Surrogate-model predictions for real and hypothetical materials.

compound & symmetry & case & functional & result \\
\hline
Ba$_2$B$_2$Se$_5$ & Cmcm & - & ML-r2SCAN meta-GGA & electron effective mass m* 1.31 m0 \\
NaGaF$_6$ & R$\bar{3}$ & - & ML-HSE06 hybrid DFT & electronic dielectric constant 1.96 \\
GaTi$_4$N$_3$ & P6$_3$/mmc & neutral Ga-site vacancy, Ga-rich & ML-r2SCAN meta-GGA & formation energy 2.77 eV \\
ordered CaS$_{0.2}$Se$_{0.8}$ & I$\bar{4}$m2 & - & ML-HSE06 hybrid DFT & electronic dielectric constant 4.45 \\